A fitted model's guesses for possibly hypothetical materials:

crystal, method, remark, electron barrier [eV]
TiNi/ZnTe(001), ML-r2SCAN with HSE06 band edges, this method failed a lab check, 1.16
Sc5Si3 on InAlP2(110), ML-r2SCAN with HSE06 band edges, this method failed a lab check, 0.86
TiP/diamond(110), ML-r2SCAN with HSE06 band edges, this method failed a lab check, 4.32
TiGe2/AlGaN2(10-10), ML-r2SCAN with HSE06 band edges, this method failed a lab check, 1.33
V2H/BeTe(001), ML-r2SCAN with HSE06 band edges, this method failed a lab check, 1.83
HfNi2Si2 on Ga2AsP(110), ML-r2SCAN with HSE06 band edges, this method failed a lab check, 1.02
TiCr2/AlGaN2(000-1), ML-r2SCAN with HSE06 band edges, this method failed a lab check, 1.30
VIr/AlGaSb2(001), ML-r2SCAN with HSE06 band edges, this method failed a lab check, 0.55
La/α-Ga2O3(11-20), ML-r2SCAN with HSE06 band edges, this method failed a lab check, 0.16
LaS on diamond(001), ML-r2SCAN with HSE06 band edges, this method failed a lab check, 4.28
Pd2Ga/InAlAs2(001), ML-r2SCAN with HSE06 band edges, this method failed a lab check, 0.67
W/4H-SiC(0001), ML-r2SCAN with HSE06 band edges, this method failed a lab check, 1.24
"YIn3/Si(111), with Ir segregation", ML-r2SCAN with HSE06 band edges, this method failed a lab check, 0.36
Pt3Pb on BeTe(001), ML-r2SCAN with HSE06 band edges, this method failed a lab check, 1.85
Ag3Sn/Ge(110), ML-r2SCAN with HSE06 band edges, this method failed a lab check, 0.65
CoIn2 on 3C-SiC(001), ML-r2SCAN with HSE06 band edges, this method failed a lab check, 0.57
FeGe/GaSb(001), ML-r2SCAN with HSE06 band edges, this method failed a lab check, 0.37
PtSn/H-terminated diamond(001), ML-r2SCAN with HSE06 band edges, this method failed a lab check, 4.91
LaSi2 on ZnO(0001), ML-r2SCAN with HSE06 band edges, this method failed a lab check, -0.71
PdZn/3C-SiC(110), ML-r2SCAN with HSE06 band edges, this method failed a lab check, 0.72
V5Si3/BP(001), ML-r2SCAN with HSE06 band edges, this method failed a lab check, 1.10
Zr2Ga/β-Ga2O3(100), ML-r2SCAN with HSE06 band edges, this method failed a lab check, 0.11
"NbPd3/Si(110), with Se segregation", ML-r2SCAN with HSE06 band edges, this method failed a lab check, 0.41
YGa2/Si(001), ML-r2SCAN with HSE06 band edges, this method failed a lab check, 0.19
WRh3/Ge(110), ML-r2SCAN with HSE06 band edges, this method failed a lab check, 0.60
Nb3Pb/SiGe(001), ML-r2SCAN with HSE06 band edges, this method failed a lab check, 0.57
Ru2Si/Ge(001), ML-r2SCAN with HSE06 band edges, this method failed a lab check, 0.62
Zr3Cu4Si2/SiGe(001), ML-r2SCAN with HSE06 band edges, this method failed a lab check, 0.47
ScSn2/ZnS(001), ML-r2SCAN with HSE06 band edges, this method failed a lab check, 0.83
PtAl2/β-Ga2O3(001), ML-r2SCAN with HSE06 band edges, this method failed a lab check, 0.02
Pd5In3/GaN(10-10), ML-r2SCAN with HSE06 band edges, this method failed a lab check, 1.44
TaV2/AlN(000-1), ML-r2SCAN with HSE06 band edges, this method failed a lab check, 1.82